Rough figures, taken from calculations and perturbed at random.

If you need the highest transition state energy for dopant hopping for vacancy-assisted diffusion of substitutional tin on gallium sites in wurtzite gallium(III) nitride (q=-2), approximate r2SCAN meta-GGA gives about 1.35 eV.
Based on approximate r2SCAN meta-GGA, the highest transition state energy for dopant hopping for vacancy-assisted diffusion of substitutional iron on yttrium sites in rhombohedral yttrium oxyfluoride (q=-3, unpaired electrons: 5) is estimated at 2.4 eV.
Q: What is the approximate r2SCAN meta-GGA highest transition state energy for dopant hopping for vacancy-assisted diffusion of substitutional beryllium on aluminum sites in wurtzite aluminum nitride (q=-4) (remark: The guest and the vacancy have formal charges of one sign, so they may repel, and be kept together only by the definition)? A: 2.2 eV.
The approximate r2SCAN meta-GGA functional places the highest transition state energy for dopant hopping for vacancy-assisted diffusion of substitutional nitrogen on phosphorus sites in zinc-blende gallium(III) phosphide (q=+1) (remark: At the lowest form or the saddle a carrier is only weakly bound, and spreads over much of the supercell) at about 2.5 eV.
